Values estimated by a neural network for possibly hypothetical materials.

According to ML-r²SCAN+rVV10, PdGeS (Pca2₁, no. 29) has a modulus of rigidity of 66 GPa.